Output of a DFT surrogate for real and hypothetical materials (not calculations).

* ScHfAl (P63/mmc): ML-DFT (r2SCAN) imaginary part of the dielectric constant due to interband transitions at 1.5 eV 24.3
* Ta₂₈Y₂Si₁₂Te₇ (Amm2): ML-DFT (r2SCAN) imaginary part of the dielectric constant due to interband transitions at 1.5 eV 25.0
* Mg12Ga6Al (I-4): ML-DFT (r2SCAN) imaginary part of the dielectric constant due to interband transitions at 1.5 eV 41.6
* Au₃LaCa₂ (Cmmm): ML-DFT (r2SCAN) imaginary part of the dielectric constant due to interband transitions at 1.5 eV 9.8
* Ir3CaCo (Pm-3m): ML-DFT (r2SCAN) imaginary part of the dielectric constant due to interband transitions at 1.5 eV 45.4
* Sm3TiP5 (P63/mcm): ML-r²SCAN+rVV10 imaginary part of the dielectric constant due to interband transitions at 1.5 eV 15.1
* Pd₂CaAsP (I4/mmm): ML-DFT (r2SCAN) imaginary part of the dielectric constant due to interband transitions at 1.5 eV 16.4
* Os₂B₃ (P6₃/mmc): ML-DFT (r2SCAN) imaginary part of the dielectric constant due to interband transitions at 1.5 eV 9.7
* La₅Si₂BiRu₂Rh₃ (Pmm2): ML-DFT (r2SCAN) imaginary part of the dielectric constant due to interband transitions at 1.5 eV 25.3
* Pd₃Ca₂P₃ (Immm): ML-DFT (r2SCAN) imaginary part of the dielectric constant due to interband transitions at 1.5 eV 13.6
* GaTi₂La₂ (C2/c): ML-DFT (r2SCAN) imaginary part of the dielectric constant due to interband transitions at 1.5 eV 32.8
* Sn₂Ag₂Zn (C2/m): ML-DFT (r2SCAN) imaginary part of the dielectric constant due to interband transitions at 1.5 eV 29.3
* Ga₂RhY₅ (Pbam): ML-DFT (r2SCAN) imaginary part of the dielectric constant due to interband transitions at 1.5 eV 23.2
* Y₆Hf₅Si₂Bi₅ (I4mm): ML-DFT (r2SCAN) imaginary part of the dielectric constant due to interband transitions at 1.5 eV 16.3
* RhPtO₄ (Cmmm): ML-DFT (r2SCAN) imaginary part of the dielectric constant due to interband transitions at 1.5 eV 5.58
* FeSnPdSc (F4̄3m): ML-DFT (r2SCAN) imaginary part of the dielectric constant due to interband transitions at 1.5 eV 20.1